Crystal, Symmetry, Functional, C44 [GPa]
Co1 Te4 Ti2, C2/m, ML-r²SCAN+rVV10, 43.8
Co1 Mn1 O6 Te2, R3, ML-r²SCAN+U, 23.4
Ir1 Na1 S3 Sn1, Cmcm, ML-r2SCAN, 19.1
Ga3 Sn2 Ti2, R3m, ML-r2SCAN, 42.8
Mg20 P8 Sn3 Sr8 V9, R3m, ML-r2SCAN, 30.5
As4 Ca3 Zn2, C2/m, ML-r²SCAN+rVV10, 33.8
Bi1 Cr1 Fe2 O8, Cmmm, ML-r2SCAN, 86.9
Bi1 Ga1 Si2, Cmmm, ML-r²SCAN+rVV10, 18.4
Ho4 In1 Rh1, F4̄3m, ML-r2SCAN, 35.3
Bi1 C1 Ni1 O6, P3̄1c, ML-r²SCAN+U, 54.1
Y2Ni3AuSb4, P-4m2, ML-r2SCAN, 24.4
La1 O6 Y3, Cmc2₁, ML-r2SCAN, 52.1
Au1 Ga1 Mn2, I4/mmm, ML-r2SCAN, 65.4
Li1 N1 Nb2, P4/nmm, ML-r2SCAN, 39.3
HgCo2SeS2, Cmc21, ML-r²SCAN+rVV10, 17.1
Ti2Pt3Zn2, R-3m, ML-r2SCAN, 38.5